A fitted model's guesses for possibly hypothetical materials (not simulated directly).

When 2L-CrZrTe₃ is calculated with ML-r2SCAN+rVV10 (remark: this method failed a lab check), the work of separation is 0.338 J/m².

When 2L-NaInI₄O₁₂ is calculated with ML-r2SCAN+rVV10 (remark: this method failed a lab check), the work of separation is 0.756 J/m².

When 2L-CrTe₃ is calculated with ML-r2SCAN+rVV10 (remark: this method failed a lab check), the work of separation is 0.417 J/m².

When bilayer OTeCl is calculated with ML-r2SCAN+rVV10 (remark: this method failed a lab check), the work of separation is 0.296 J/m².

We ran ML-r2SCAN+rVV10 on bilayer AlGeSe (remark: this method failed a lab check) and found that its work of separation is 0.241 J/m².

We ran ML-r2SCAN+rVV10 on 2L-GeP₂S₆ (remark: this method failed a lab check) and found that its work of separation is 0.259 J/m².

When 2L-NaI(F₂O)₂ is calculated with ML-r2SCAN+rVV10 (remark: this method failed a lab check), the work of separation is 0.295 J/m².

When 2L-MgBr₂ is calculated with ML-r2SCAN+rVV10 (remark: this method failed a lab check), the work of separation is 0.175 J/m².